Estimated by a model fitted to DFT

[surrogate DFT-HSE06] 4H-SiC [P6_3mc, #186], Be_i–Fe_i: complex binding energy (EF at midgap, energy cost of separating the pair) = 0.12 eV
[estimated DFT-HSE06] HfO2 [Pca21], S on O's site next to Si on O's site (remark: shallow levels aren't counted): (6+/4+) CTL above the VBM = 2.39 eV